Estimates for ideal, clean interfaces

According to ML-estimated r2SCAN+rVV10, Fm-3m Cu(100) on I41/a BaAu2O4(112) (remark: this method failed a lab check: work of separation) has an interfacial work of separation of 2.81 J/m^2.
At the ML-estimated r2SCAN+rVV10 level, Pm-3m TbMg(100) on Fm-3m ZrB12(100) shows an interfacial work of separation of 4.08 J/m^2.
At the ML-estimated r2SCAN+rVV10 level, I4/m Nb4N5(100) on Pnma AlO2H(100) (remark: this method failed a lab check: work of separation) shows an interfacial work of separation of 1.08 J/m^2.
According to ML-estimated r2SCAN+rVV10, Pd(110) (Fm-3m) covered by TaB2(0001) (P6/mmm) has an interfacial work of separation of 5.35 J/m^2.
According to ML-estimated r2SCAN+rVV10, P63/mcm Hf5Si3(10-10) on Fm-3m Rh(100) has an interfacial work of separation of 6.05 J/m^2.
According to ML-estimated r2SCAN+rVV10, ZrH2(112) (I4/mmm) covered by TaB(010) (Cmcm) has an interfacial work of separation of 4.33 J/m^2.
According to ML-estimated r2SCAN+rVV10, Ti2N(110) (P4_2/mnm) covered by TmAu(100) (Pm-3m) has an interfacial work of separation of 3.58 J/m^2.
At the ML-estimated r2SCAN+rVV10 level, P213 RhSi(111) on P63/mmc Ta2GaC(0001) shows an interfacial work of separation of 4.79 J/m^2.
According to ML-estimated r2SCAN+rVV10, Gd2BiO2(101) (I4/mmm) covered by LiGa(111) (Fd-3m) has an interfacial work of separation of 1.06 J/m^2.
According to ML-estimated r2SCAN+rVV10, the TiN(001)/SiO2(100) (rutile structure) interface (remark: this method failed a lab check: a work of adhesion's change between two substrates) has an interfacial work of separation of 0.58 J/m^2.
According to ML-estimated r2SCAN+rVV10, GaN(110) (F-43m) covered by La(0001) (P6_3/mmc) (remark: this method failed a lab check: work of separation) has an interfacial work of separation of 2.62 J/m^2.
According to ML-estimated r2SCAN+rVV10, NdCd(110) (Pm-3m) covered by Cu3Au(111) (Pm-3m) has an interfacial work of separation of 2.44 J/m^2.
According to ML-estimated r2SCAN+rVV10, Ti5Si4(100) (P4_12_12) covered by Lu(0001) (P6_3/mmc) has an interfacial work of separation of 3.32 J/m^2.
At the ML-estimated r2SCAN+rVV10 level, Pm-3n Nb3Ge(110) on Pm-3n Mo3Ga(110) shows an interfacial work of separation of 5.85 J/m^2.
According to ML-estimated r2SCAN+rVV10, MgAu(111) (Pm-3m) covered by Ir2Si(001) (Pnma) has an interfacial work of separation of 3.06 J/m^2.
According to ML-estimated r2SCAN+rVV10, Ni3P(110) (I-4) covered by YGe3(010) (Cmcm) has an interfacial work of separation of 2.8 J/m^2.
According to ML-estimated r2SCAN+rVV10, AuBr(001) (P4_2/ncm) covered by Ba2Nb5O9(001) (P4/mmm) (remark: this method failed a lab check: work of separation) has an interfacial work of separation of 0.96 J/m^2.
At the ML-estimated r2SCAN+rVV10 level, Ru(0001) (P6_3/mmc) covered by TiAl3(001) (I4/mmm) shows an interfacial work of separation of 4.81 J/m^2.
According to ML-estimated r2SCAN+rVV10, TlBiS2(10-14) (R-3m) covered by CeO2(110) (Fm-3m) has an interfacial work of separation of 0.69 J/m^2.
According to ML-estimated r2SCAN+rVV10, ScSi(010) (Cmcm) covered by BaPd(010) (Cmcm) has an interfacial work of separation of 0.97 J/m^2.
According to ML-estimated r2SCAN+rVV10, I4/mcm Ta2B(001) on P4/mbm Hf3Ge2(100) has an interfacial work of separation of 3.83 J/m^2.
According to ML-estimated r2SCAN+rVV10, CuInS2(103) (I-42d) covered by CuAu3(110) (Pm-3m) (remark: this method failed a lab check: work of separation) has an interfacial work of separation of 1.56 J/m^2.
At the ML-estimated r2SCAN+rVV10 level, Re(0001) on MoC(10−11) (tungsten carbide structure) (remark: this method has passed no lab check, and failed one on pairs that react) shows an interfacial work of separation of 4.89 J/m^2.
At the ML-estimated r2SCAN+rVV10 level, I-43d Cu15Si4(110) on Fm-3m Ag(110) shows an interfacial work of separation of 2.4 J/m^2.